ML estimates for possibly hypothetical materials:

ML-DFT (r2SCAN) run on Tm4Zn3Ga3Cu3S15 (I212121, orthorhombic), 300 K finished: lattice thermal conductivity at a grain size of 100 nm = 1.30 W/(m·K)
ML-DFT (r2SCAN) run on NaBiO2 (Pnma, orthorhombic), 300 K finished: lattice thermal conductivity at a grain size of 100 nm = 2.15 W/(m·K)
ML-r2SCAN+rVV10 run on Rb6STe2 (P212121), at 300 K finished: lattice thermal conductivity at a grain size of 100 nm = 0.389 W/(m·K)
ML-DFT (r2SCAN) run on Ca2BeAs2 (Pbam, orthorhombic), 300 K finished: lattice thermal conductivity at a grain size of 100 nm = 3.52 W/(m·K)
ML-DFT (r2SCAN) run on Ba2MnH6 (Fm-3m, cubic), 300 K finished: lattice thermal conductivity at a grain size of 100 nm = 4.30 W/(m·K)
ML-DFT (r2SCAN) run on Ta7SiAs7O29 (R-3), at 300 K finished: lattice thermal conductivity at a grain size of 100 nm = 1.66 W/(m·K)
ML-r2SCAN+rVV10 run on BaSr4SnS6 (P-1, triclinic), 300 K finished: lattice thermal conductivity at a grain size of 100 nm = 1.24 W/(m·K)
ML-r2SCAN+U+rVV10 run on Al2RuI8 (Pnnm, orthorhombic), 300 K finished: lattice thermal conductivity at a grain size of 100 nm = 0.51 W/(m·K)